Estimates, from a fitted model

# ML-estimated bulk modulus K [GPa]; ML-estimated Debye temperature [K]; ML-estimated formation enthalpy [eV/atom]
Tl4CdBr6 18.1 110 -0.93
RbAuBr<sub>4</sub>O<sub>12</sub> 19.7 200 -0.21
Si<sub>0.85</sub>Fe<sub>0.15</sub>O<sub>1.972</sub>H<sub>0.016</sub> 77 550 -2.89
AlAsSF<sub>8</sub> 14.7 240 -2.48
Fe<sub>1.8</sub>Zn<sub>0.2</sub>SiO<sub>4</sub> 145 520 -2.22
Hf-Ir compound HfIr<sub>13</sub> 339 380 -0.19
cubic GaFeCoP (gallium iron cobalt phosphide) [Im-3m, cubic] 178 470 -0.45
Cs-Na-Pd compound Cs<sub>0.25</sub>Na<sub>0.75</sub>Pd 41.1 190 -0.15
Cu-Al-Co-W compound Cu<sub>0.04</sub>Al<sub>0.76</sub>Co<sub>6.32</sub>W<sub>0.88</sub> 208 460 -0.09
GaGeH<sub>12</sub>O<sub>3</sub> 11.5 280 -0.48
Hf<sub>3</sub>AlC (hafnium aluminum carbide) 143 350 -0.69
rhombohedral gallium trihydride [R-3c, rhombohedral] 9.6 270 0.18
KIn(SiS<sub>3</sub>)<sub>2</sub> 25.5 250 -0.99
Zr-Pd compound ZrPd<sub>2</sub> 151 240 -0.77
orthorhombic PrFeGe<sub>2</sub> (praseodymium iron germanide) [Cmcm, orthorhombic] 97 320 -0.60
La-W compound LaW<sub>2</sub> 137 210 0.15
Ta<sub>0.96</sub>Zr<sub>0.04</sub>B<sub>1.92</sub> (tantalum zirconium boride) 329 660 -0.69
SrTb<sub>2</sub>CoO<sub>5</sub> (strontium terbium cobalt oxide) 139 390 -3.11
Yb-Mg-In compound YbMg<sub>2</sub>In<sub>2</sub> 43.6 220 -0.36
AlCrH11O10 25.8 410 -1.36
CeAu4Cd 109 170 -0.51
S0.03N0.97 4.65 140 0.38
Mn-Sn-Ga compound Mn<sub>3</sub>Sn<sub>0.8</sub>Ga<sub>0.2</sub> 76 320 -0.08
Ti3Si0.6Ge0.4C2 173 740 -0.90
C3N2 24.4 450 0.41
SiGaTe<sub>2</sub> 27.2 190 -0.28
tetragonal Sr<sub>2</sub>Co<sub>0.26</sub>Ta<sub>0.74</sub>O<sub>4</sub> (strontium cobalt tantalum oxide) [I4/mmm, tetragonal] 130 410 -3.14
Tm-Sn-Au compound TmSnAu<sub>2</sub> 106 170 -0.70
Ba-Mg-Sn-Hg compound Ba<sub>0.92</sub>Mg<sub>4</sub>Sn<sub>7.47</sub>Hg<sub>4.53</sub> 45.6 180 -0.25
BaCe<sub>0.92</sub>Dy<sub>0.08</sub>O<sub>2.925</sub> (barium cerium dysprosium oxide) 107 360 -3.53
Na<sub>2</sub>VSiO<sub>5</sub> 83 540 -2.65
BiCO<sub>3</sub>Br 42.6 230 -1.30